Machine-learning estimates, not calculations

| compound | space group | case | theory | result |
|---|---|---|---|---|
| β-Si3N4 | - | nearest-neighbour pair of the Si monovacancy and one Mn atom in an interstitial position | surrogate HSE06 | binding energy with the Fermi level at the conduction band's bottom 1.23 eV |
| diamond-cubic Ge | Fd-3m | substitutional Be on the Ge sublattice next to interstitial O | ML-estimated HSE06 | binding energy for E_F pinned at mid-gap 0.45 eV |